compound, theory, remark, n-type SBH [eV]
zirconium carbide/gallium nitride (000-1) contact, ML-r²SCAN with HSE06 band edges, this method failed a lab check, 0.3
NiSi2 on β-Ga2O3(001), ML-r²SCAN with HSE06 band edges, this method failed a lab check, 0.4
PdZn/cadmium sulfide (10-10) contact, ML-r²SCAN with HSE06 band edges, this method failed a lab check, 0.3
dihafnium silicide/cadmium selenide (000-1) contact, ML-r²SCAN with HSE06 band edges, this method failed a lab check, 0.0
VPd2/gallium nitride (10-10) contact, ML-r²SCAN with HSE06 band edges, this method failed a lab check, 0.9
VCoSi/AlGaN2(000-1) contact, ML-r²SCAN with HSE06 band edges, this method failed a lab check, 1.9
PtCoO2/gallium nitride (000-1) contact, ML-r²SCAN with HSE06 band edges, this method failed a lab check, 1.5
V3Rh/β-Ga2O3(100) contact, ML-r²SCAN with HSE06 band edges, this method failed a lab check, 0.2
Pd5B2 on InGaP2(001), ML-r²SCAN with HSE06 band edges, this method failed a lab check, 0.9
Ag3Sb/4H-SiC(0001) contact, ML-r²SCAN with HSE06 band edges, this method failed a lab check, 1.4
V3B2 on 3C-SiC(110), ML-r²SCAN with HSE06 band edges, this method failed a lab check, 0.5
La5Si3/indium phosphide (110) contact, ML-r²SCAN with HSE06 band edges, this method failed a lab check, 0.2